According to ML-r2SCAN+rVV10, orthorhombic Bi1 F1 I2 [Immm, #71] has a volume of 34.6 Å³ per atom.
According to ML-r2SCAN meta-GGA, cubic Ba2 I1 K1 O6 [Fm-3m, #225] has an electron polaron binding of 139 meV.
At the ML-r2SCAN meta-GGA level, monoclinic dysprosium orthogallate [C2/c, #15] shows a Debye temperature of the mean phonon frequency of 664 K.
At the ML-r2SCAN+rVV10 shifted to the HSE06 gap level, In11H12S4 [Cc] shows a Abbe number of 6.9.
According to ML-r2SCAN meta-GGA, tetragonal Ir3 Pt1 Si4 Zr2 [P-4m2, #115] has a highest plasma frequency of 4.20 eV.
At the ML-r2SCAN meta-GGA level, tetragonal Ni6 Si6 Y1 [P-4b2, #117] shows an absorption of a small sphere in water (400 to 700 nm) of 12.6 μm²/μm³.
According to ML-r2SCAN meta-GGA, trigonal Ca1 O5 Zn4 [P3m1, #156] has a Debye temperature of the mean phonon frequency of 592 K.
According to ML-r2SCANh, of the electrons alone, at long wavelengths, tetragonal In1 Rb1 Te2 [I-42d, #122] has a refractive index of 2.36.
At the ML-HSE06 hybrid DFT level, monoclinic Al1 Cd1 F10 Ta1 [P21/c, #14] shows a predicted least direct gap with spin-orbit coupling of 7.95 eV.
According to ML-r2SCAN meta-GGA, orthorhombic Mn1 Ni3 Zn2 [Pmmm, #47] has a magnetisation of 0.815 T.
According to ML-r2SCAN meta-GGA, orthorhombic La1 V5 [Cmmm, #65] has a states at Fermi level of 0.89 per eV per atom.
According to ML-r2SCAN meta-GGA, Ta3Zn3C [Fd-3m] has a plasmonic quality −ε1/ε2 at 633 nm of 0.01.